Surrogate-model predictions for possibly hypothetical materials (not simulated directly).

formula & symmetry & theory & remark & result \\
\hline
Sc15In4Ag2Pd3 & P-62c & ML-r2SCAN & - & enthalpy of formation -0.5 eV/atom \\
Ru₅VNb₆(0 1 0) & Cmmm & ML-r2SCAN & - & electron work function 4.4 eV \\
largely disordered MgSr on amorphous ZrO2 & - & ML-r2SCAN & a learned potential made the glass; this method failed a lab check & Φm,eff 3.5 eV \\
Ir (111) deposited on Hf-terminated SrHfO₃ (010) (orthorhombic perovskite structure) & - & ML-r2SCAN+rVV10 & this method failed a lab check & work of separation 1.6 J m-2 \\